Task: estimate the ML-DFT (r2SCAN) result for Sr2ZnCd33Hg9Pd2 (space group C2/c).
Answer: free-carrier plasma frequency 4.0 eV

Task: estimate the ML-DFT (r2SCAN) result for LaIn5Ga (space group P63mc).
Answer: free-carrier plasma frequency 4.9 eV